# ML estimates for materials that may not exist

When Ag2AlBSe4 (P-1) is calculated with ML-r2SCAN, the κL (avg., isotopically pure, 300 K, r2SCAN-BTE) is 0.54 W/(m K).
When neutral V_{O} in Fe2 Mn1 O5 (Pnnm) (oxygen-rich environment) is calculated with ML-r2SCAN, the formation energy E_f is 2.77 eV.